Machine-learning estimates, not calculations

Fm-3m Pb(111) on Fm-3m Pt(110) by ML-predicted r²SCAN+rVV10 → work of separation 3.32 J/m²
I4/mcm Mo5Ge3(101) on Cmc21 Zn2PN3(100) by ML-predicted r²SCAN+rVV10 (remark: this method failed a lab check: work of separation) → work of separation 2.06 J/m²
Pnma YAlO3(100) with a Pm-3m HoTl(110) overlayer by ML-predicted r²SCAN+rVV10 (remark: this method failed a lab check: work of separation) → work of separation 1.87 J/m²
Au(001) in contact with Ti-terminated Ti5Si3(10−11) (Mn5Si3 structure) by ML-predicted r²SCAN+rVV10 (remark: this method has passed no lab check, and failed one on pairs that react) → work of separation 3.66 J/m²
P6/mmm Li3N(10-10) with a Pm-3m TiIr3(110) overlayer by ML-predicted r²SCAN+rVV10 (remark: this method failed a lab check: work of separation) → work of separation 2.66 J/m²
P63/mmc La(0001) on I4/mmm TiGa3(101) by ML-predicted r²SCAN+rVV10 → work of separation 2.8 J/m²
Pm-3m TmAu(100) on Pm-3m NdCd(100) by ML-predicted r²SCAN+rVV10 → work of separation 2.65 J/m²
F-43m CuI(110) with a F-43m ZnS(110) overlayer by ML-predicted r²SCAN+rVV10 → work of separation 0.19 J/m²
F-43m VFeSb(110) with a F-43m GaAs(100) overlayer by ML-predicted r²SCAN+rVV10 → work of separation 2.33 J/m²
R-3m RbTmO2(10-14) with a Pnma BaCu2S2(001) overlayer by ML-predicted r²SCAN+rVV10 → work of separation 1.02 J/m²
P4/mcc TaTe4(100) on Fm-3m CaO(100) by ML-predicted r²SCAN+rVV10 (remark: this method failed a lab check: work of separation) → work of separation 0.41 J/m²
P63/mmc MnTe(10-10) on Pnma SrH2(011) by ML-predicted r²SCAN+rVV10 → work of separation 1.05 J/m²
Pnma K2SO4(001) with a Cmcm ZrGe2(001) overlayer by ML-predicted r²SCAN+rVV10 (remark: this method failed a lab check: work of separation) → work of separation 0.66 J/m²
Fm-3m Rh2P(111) with a Pm-3m LiTl(110) overlayer by ML-predicted r²SCAN+rVV10 → work of separation 2.05 J/m²
R-3m NaInSe2(01-12) with an I4_1/amd Sn(100) overlayer by ML-predicted r²SCAN+rVV10 (remark: this method failed a lab check: work of separation) → work of separation 0.38 J/m²
P-6m2 MoC(10-10) with a Pm-3m MgPd(100) overlayer by ML-predicted r²SCAN+rVV10 → work of separation 3.41 J/m²
Fm-3m CaSe(100) with a P6_3/mmc Zr2InN(0001) overlayer by ML-predicted r²SCAN+rVV10 (remark: this method failed a lab check: work of separation) → work of separation 1.14 J/m²
R-3m Sb(01-15) on Pnnm FeAs2(010) by ML-predicted r²SCAN+rVV10 (remark: this method failed a lab check: work of separation) → work of separation 0.8 J/m²
R3m GeTe(11-20) with an Imma Zn2SnO4(010) [spinel (110)] overlayer by ML-predicted r²SCAN+rVV10 → work of separation 1.46 J/m²
Im-3m Nb(100) with a Cmcm Pd3Te2(021) overlayer by ML-predicted r²SCAN+rVV10 → work of separation 3.96 J/m²
Ca(111) on C(110) (diamond structure) by ML-predicted r²SCAN+rVV10 (remark: this method failed its lab check) → work of separation 3.07 J/m²
Fd-3m Fe3O4(110) with a Pm-3m NiAl(110) overlayer by ML-predicted r²SCAN+rVV10 → work of separation 2.54 J/m²
Pnma Sr3SiO(010) with a Pnna GeAsSe(001) overlayer by ML-predicted r²SCAN+rVV10 → work of separation 0.75 J/m²
Fm-3m TiN(100) with a Fd-3m HfMo2(100) overlayer by ML-predicted r²SCAN+rVV10 → work of separation 2.71 J/m²
P-3m1 Hf2N2S(0001) with a P3_121 IrGe4(0001) overlayer by ML-predicted r²SCAN+rVV10 (remark: this method failed a lab check: work of separation) → work of separation 1.74 J/m²
I4_1/amd Sn(101) with a Fd-3m YRh2(110) overlayer by ML-predicted r²SCAN+rVV10 → work of separation 3.12 J/m²
Im-3m Mo(100) with a P4/mbm Ta3B2(100) overlayer by ML-predicted r²SCAN+rVV10 → work of separation 6.47 J/m²
P4_2/mnm MnF2(101) with a Pnna BiNbO4(100) overlayer by ML-predicted r²SCAN+rVV10 → work of separation 1.01 J/m²
I41md NbAs(103) on I4/mmm ZrAl3(001) by ML-predicted r²SCAN+rVV10 → work of separation 2.24 J/m²
R3m NiS(11-20) on Pnma PtGe(001) by ML-predicted r²SCAN+rVV10 → work of separation 1.51 J/m²
I-42d CuGaTe2(110) with a Fm-3m LaS(100) overlayer by ML-predicted r²SCAN+rVV10 (remark: this method failed a lab check: work of separation) → work of separation 1.14 J/m²
Fm-3m Rh(110) with a Pm-3m YMg(110) overlayer by ML-predicted r²SCAN+rVV10 → work of separation 4.36 J/m²